At the ML-r2SCAN level, amorphous Ge20Te39Se41 (remark: a learned potential made the glass) shows a static dielectric constant of 15.0. At the ML-r2SCAN level, K2InCrF6 (Fm-3m) shows a modulus of rigidity (G) of 16.7 GPa.